| Formula | Theory | Remark | Energy of formation ΔEf [eV per atom] |
|---|---|---|---|
| Hf–Al–O–N glass (32.5 at.% Hf, 6.2 at.% Al, 35.6 at.% O and 25.8 at.% N) | ML-r2SCAN+rVV10 | a learned potential made the glass | -2.78 |
| amorphous Si77Al15Ta8 oxynitride with 17% N | ML-r2SCAN+rVV10 | a learned potential made the glass | -2.61 |
| Zr–Te–O–N glass (27.6 at.% Zr, 11.8 at.% Te, 23.6 at.% O and 36.9 at.% N) | ML-r2SCAN+rVV10 | a learned potential made the glass | -1.87 |
| BiAsSe glass (atomic ratio Bi:As:Se = 26:40:34) | ML-r2SCAN+rVV10 | a learned potential made the glass | -0.09 |
| In26B11.2Ga2.8O60 glass | ML-r2SCAN+rVV10 | a learned potential made the glass | -2.02 |
| MgGaSeS glass (atomic ratio Mg:Ga:Se:S = 14:12:44:30) | ML-r2SCAN+rVV10 | a learned potential made the glass | -0.46 |
| amorphous Ge76Y24 oxynitride with 20% N | ML-r2SCAN+rVV10 | a learned potential made the glass | -1.91 |
| amorphous Zr43P39Ti18 oxide | ML-r2SCAN+rVV10 | a learned potential made the glass | -3.14 |